ML estimates for real and hypothetical materials (not calculations):

SnZnWInOx glass (Sn:Zn:W:In = 33:29:21:17) / ML-r2SCAN+rVV10 (remark: a learned potential made the glass) / volumetric mass density: 6.5 g/cm3
Ca2Ga2O5(010) contacted by ZrH2(112) / ML-r2SCAN+rVV10 with HSE06 band edges (remark: this method failed a lab check) / Schottky barrier to the conduction band: 0.5 eV
film of Zr2Si(101) on Ru(0001) / ML-r2SCAN+rVV10 (remark: this method failed a lab check) / ideal work of separation: 4.3 J/m2
Ni4Si [P4/nmm] / ML-r²SCAN / intrinsic resistivity at 300 K: 16 μΩ·cm
monolayer PtS2 on TiTe2 / ML-r2SCAN+rVV10 / rigid work of separation: 0.3 J/m2
CsSn7Ge3C8 [P4/mmm] / ML-r²SCAN / formation energy per atom: 0.2 eV/atom
LiMgAs [P212121] / ML-r²SCAN / predicted energy band gap: 1.9 eV
Ir2HfW3O12 [P4/mmm] / ML-r²SCAN / shear modulus G: 111 GPa
Cu3Pd3S8 [R-3m], neutral Cu-site vacancy, Cu-rich / ML-r²SCAN / E_form: 1.3 eV
Ba2PbUO6(100) slab [Fm-3m], from the bulk band edges / ML-r²SCAN / ionization potential (IP): 3.5 eV
Ce2H4S(0001) slab [R-3m], from the bulk band edges / ML-r2SCAN+rVV10 / ionization potential (IP): 3.9 eV
MgIn2Ga [Amm2] / ML-r²SCAN / shear modulus G: 11 GPa
C [P63/mmc], dilute F substitutional / ML-r2SCAN+rVV10 / solution energy relative to the elemental solute: 4.6 eV
2L-VNi2Te3 / ML-r2SCAN+rVV10 (remark: this method failed a lab check) / W_sep: 0.36 J/m2
PdBi2/Si(100) interface / ML-r²SCAN / interfacial energy σ: 0.6 J/m2
Zn0.375Cd0.625Se/In0.3125Al0.6875As0.1875P0.8125 on InP(001) / ML-HSE06+SOC (remark: this method failed a lab check) / valence band discontinuity ΔEv (positive if higher in Zn0.375Cd0.625Se): -0.4 eV
CrO3 [Pna21] / ML-r²SCAN / predicted energy band gap: 2.4 eV
Mg3ZnS4 [P-43m], Li on Zn's site, in the growth that favours it most / ML-r2SCAN with HSE06 band edges (remark: further charges may be stable) / defect formation energy with EF halfway between the VBM and CBM: 0.2 eV
CdSe2O5 [P21/c], O-site vacancy / ML-HSE (remark: further charges may be stable) / transition level ε(0/1-) measured from the VBM: 3.7 eV
amorphous Ta47Y24Si24Ti5 oxynitride with 31% N / an ML model of a learned potential / volumetric mass density: 6.0 g/cm3
CdMgO2 [I-42d] / ML-HSEsol / optical dielectric constant: 3.5
Zn2BPSe2 [R3m] / ML-r²SCAN / electronic contribution to the dielectric constant from r2SCAN: 7.3
TaCoNiIr [Pmmm] / ML-r²SCAN / shear modulus G: 141 GPa
ZnNi9O10 [P-1] / ML-r2SCAN+U / mh*: 2.1 m₀